Approximate values from a learned model for known or invented materials (not simulated directly)

Os5Au2B (112) (I4/mcm, No. 140) by ML-r²SCAN → surface formation energy 1.87 J m-2
Lu2O3 (R-3), (10-10) surface by ML-r²SCAN → surface formation energy 1.51 J m-2
FeHgSn2 (Aea2), (100) surface by ML-r²SCAN → surface formation energy 0.51 J m-2
Ca15Zn(SeO3)16 (P1), (100) surface by ML-r²SCAN → surface formation energy 0.42 J m-2
V6SiSb2 (10-10) (P-62m, No. 189) by ML-r²SCAN → surface formation energy 1.49 J m-2
SrSi2S5 (I-42d), (106) surface by ML-r²SCAN → surface formation energy 0.39 J m-2
RbCrSnTe3 (001) (P21/m, No. 11) by ML-r2SCAN+rVV10 → surface formation energy 0.34 J m-2
Y7Nb3O18 (P-1), (100) surface by ML-r²SCAN → surface formation energy 1.20 J m-2